Machine-learning estimates, not calculations

wurtzite AlN (space group P63mc), Mn at a site normally held by Al in the first coordination shell of one Mg atom in place of a host Al atom; ML-estimated HSE06; binding energy associated with Mg_Al(-1) + Mn_Al(0) → Mg_Al–Mn_Al(-1): 0.16 eV
α-Al2O3, C_O-K_Al pair; ML-estimated HSE06; neutral complex dissociation energy: 6.5 eV
Sc2O3 (space group Ia-3), Co migration by the interstitial mechanism, bixbyite, charge +2; surrogate HSE06; long-range migration barrier: 1.47 eV
3C-SiC, complex of a Ge atom occupying a C site and Zn in place of one Si atom; surrogate HSE06 (remark: shallow levels aren't counted); E(0/-1) − E_VBM: 0.86 eV
α-quartz SiO2, extra, interstitial potassium atom beside a copper atom at an interstitial site; surrogate HSE06 (remark: shallow levels aren't counted); transition level below conduction band (+2/0): 3.35 eV
bulk 2H-MoS2, one H atom in an interstitial position directly beside the Cu-on-Mo substitution; ML-estimated HSE06 (remark: shallow levels aren't counted); location of ε(0/-1) above the valence band edge: 0.27 eV
wurtzite GaN, nearest-neighbor pair of an Y_Ga substitution and titanium replacing a gallium atom; ML-estimated HSE06; binding energy at E_F = the valence band's top: 0.17 eV
tetragonal SrTiO3, complex of sodium substituting for titanium and zirconium substituting for titanium; ML-estimated HSE06 (remark: shallow levels aren't counted); -1/-3 level, VBM-referenced: 1.1 eV
m-ZrO2, extra, interstitial Co atom beside In in place of one Zr atom; surrogate HSE06; binding energy (positive if they attract) (In_Zr(-1) + Co_i(+2) → In_Zr–Co_i(+1)): 0.73 eV
fluorite CeO2, P on O's site next to interstitial C; estimated HSE06 (remark: shallow levels aren't counted); depth of the -1/-3 level below the CBM: 0.09 eV
HfZrO4 (space group Pc), nearest-neighbour configuration of the V_Zr defect and the Sc-on-Hf substitution, an ordered alloy; ML-HSE06; pair binding energy (Sc_Hf(-1) + v_Zr(-4) → Sc_Hf–v_Zr(-5)): -0.48 eV
monoclinic HfO2 (space group P21/c), Li occupying one Hf site next to Ti at a site normally held by Hf; ML-estimated HSE06 (remark: shallow levels aren't counted); transition level above valence band (+1/0): 0.67 eV
InGaZnO4 (space group P2/m), substitutional Ga on the Zn site with Sn on the Zn sublattice as its nearest neighbour, an ordered alloy; ML-HSE06 (remark: shallow levels aren't counted); +3/+2 level, VBM-referenced: 2.67 eV
zinc-blende GaAs, first-neighbour pair formed by Sn occupying one Ga site and the Sb-on-Ga substitution; ML-HSE06; binding energy of the neutral pair: -0.35 eV
A-type La2O3, Ta_La substitution next to a Zn_La substitution; surrogate HSE06 (remark: shallow levels aren't counted); +2/+1 transition level relative to the CBM (downward): 4.65 eV
bixbyite In2O3, Ga on In's site next to interstitial Cr; ML-estimated HSE06 (remark: shallow levels aren't counted); transition level above valence band (+2/+1): 2.2 eV